Estimates for ideal, clean interfaces

Calculations on Fm-3m VN(100) on Pm-3m RuAl(100) with surrogate r²SCAN+rVV10 yield a work per unit area to separate the interface into two free surfaces of 5.4 J/m^2.
Calculations on Al(001) on RhSi(110) (FeSi structure) with surrogate r²SCAN+rVV10 (remark: this method has passed no lab check, and failed one on pairs that react) yield a reversible work per unit area to separate the interface into two free surfaces of 2.3 J/m^2.
Calculations on cubic Mo$_{3}$Ge(100) with a hexagonal La(0001) overlayer with surrogate r²SCAN+rVV10 yield a work per unit area to separate the interface into two free surfaces of 3.2 J/m^2.
Calculations on Cmcm LaRh(001) on Pm-3m LaB6(111) with surrogate r²SCAN+rVV10 yield a work per unit area to separate the interface into two free surfaces of 1.8 J/m^2.